# Neural-network predictions for real and hypothetical materials

Task: estimate the ML-r2SCAN+rVV10 result for glassy SiO<sub>2</sub>-B<sub>2</sub>O<sub>3</sub>-ZrO<sub>2</sub>-TiO<sub>2</sub> (molar ratio 83:6.4:7.4:3.2) (remark: a learned potential made the glass).
Answer: formation energy -3.0 eV atom⁻¹

Task: estimate the ML-r2SCAN result for melt-quenched amorphous Fe<sub>61</sub>Co<sub>27</sub>Zr<sub>12</sub> (remark: a learned potential made the glass).
Answer: formation energy 0.0 eV atom⁻¹

Q: What does ML-r2SCAN+rVV10 give for glassy Si<sub>0.54</sub>La<sub>0.46</sub>O<sub>0.71</sub>N<sub>0.71</sub> (remark: a learned potential made the glass)?
A: The formation energy is -2.4 eV atom⁻¹.

Q: What does ML-r2SCAN+rVV10 give for glassy Te<sub>44</sub>Se<sub>42</sub>Ge<sub>14</sub> (remark: a learned potential made the glass)?
A: The formation energy is 0.0 eV atom⁻¹.

Q: What does ML-r2SCAN+rVV10 give for glassy B<sub>2</sub>O<sub>3</sub>-In<sub>2</sub>O<sub>3</sub> (46 mol% In<sub>2</sub>O<sub>3</sub>, balance B<sub>2</sub>O<sub>3</sub>) (remark: a learned potential made the glass)?
A: The formation energy is -2.2 eV atom⁻¹.

Task: estimate the ML-r2SCAN result for melt-quenched amorphous W<sub>76</sub>Al<sub>21</sub>Nb<sub>3</sub> (remark: a learned potential made the glass).
Answer: formation energy 0.3 eV atom⁻¹

Task: estimate the ML-r2SCAN+rVV10 result for glassy Nb<sub>2</sub>O<sub>5</sub>-GeO<sub>2</sub>-TiO<sub>2</sub> (molar ratio 29:47.7:23.2) (remark: a learned potential made the glass).
Answer: formation energy -2.5 eV atom⁻¹

Q: What does ML-r2SCAN+rVV10 give for amorphous Ag40Ge30Te16W14 oxide (remark: a learned potential made the glass)?
A: The formation energy is -1.5 eV atom⁻¹.